{"compound": "Ag2Ga2Te3Se", "space_group": "C2", "method": "ML-r2SCAN", "isotopically pure average lattice thermal conductivity at room temperature (r2SCAN, BTE) [W m-1 K-1]": 1.11}
{"compound": "Cu3In", "space_group": "Pm-3m", "method": "ML-r2SCAN", "bulk modulus B [GPa]": 127}
{"compound": "Zn", "space_group": "Fm-3m", "system": "dilute Ga solute", "method": "ML-r2SCAN", "solution energy relative to the elemental solute [eV]": 0.18}
{"compound": "(301) Ti8Mo surface", "space_group": "I4/mmm", "method": "ML-PBEsol", "work function [eV]": 4.50}